# Approximate values from a learned model

With ML-r2SCAN+rVV10, we obtain for an Ag2CdSnSe4(001) slab in I-42m an ionization potential of 5.38 eV.